Surrogate-model predictions

When Sc$_2$S$_3$(001) (Fddd)/RbNdO$_2$(10-14) (R-3m) is calculated with ML-r2SCAN+rVV10, the ideal work of separation (W$_{sep}$) is 0.84 J m-2.

When Ir$_4$Si$_5$(001) (P2$_1$/m)/Ag$_3$Sn(021) (Pmmn) is calculated with ML-r2SCAN+rVV10, the ideal work of separation (W$_{sep}$) is 2.07 J m-2.

We ran ML-r2SCAN+rVV10 on In(101) (I4/mmm)/NaCl(110) (Fm-3m) (remark: this method failed a lab check: work of separation) and found that its ideal work of separation (W$_{sep}$) is 0.31 J m-2.

When P4/mmm MnPt(110) on P63/mmc Tc(10-11) is calculated with ML-r2SCAN+rVV10, the ideal work of separation (W$_{sep}$) is 4.65 J m-2.

When Pnma BaCl2(001) on I222 Ag2BaSnS4(010) is calculated with ML-r2SCAN+rVV10, the ideal work of separation (W$_{sep}$) is 0.38 J m-2.

We ran ML-r2SCAN+rVV10 on ThTe(100) (Pm-3m)/ZnS(110) (F-43m) (remark: this method failed a lab check: work of separation) and found that its ideal work of separation (W$_{sep}$) is 2.18 J m-2.

When MgH$_2$(100) (P4$_2$/mnm)/RbN$_3$(112) (I4/mcm) is calculated with ML-r2SCAN+rVV10, the ideal work of separation (W$_{sep}$) is 0.4 J m-2.

We ran ML-r2SCAN+rVV10 on Fe$_3$Al(100) (Fm-3m)/ScGe(010) (Cmcm) and found that its ideal work of separation (W$_{sep}$) is 2.56 J m-2.